Estimated by a model fitted to DFT

ML-estimated r2SCAN+rVV10 gives tetragonal TaO$_{2}$ (110) deposited on monoclinic Bi$_{2}$O$_{3}$ (010) (remark: this method failed a lab check: work of separation) a W$_{sep}$ of 1.49 J/m^2.
ML-estimated r2SCAN+rVV10 predicts that face-centered cubic Pd (100) deposited on β-Li$_{3}$Sb (110) (remark: this method failed a lab check: work of separation) has a W$_{sep}$ of 2.62 J/m^2.
ML-estimated r2SCAN+rVV10 predicts that orthorhombic Pd$_{3}$B (001) deposited on cubic ZrRh$_{3}$ (110) has a W$_{sep}$ of 3.97 J/m^2.
ML-estimated r2SCAN+rVV10 predicts that tetragonal AgGaS$_{2}$ (101) deposited on matlockite-type PbBrF (001) has a W$_{sep}$ of 0.25 J/m^2.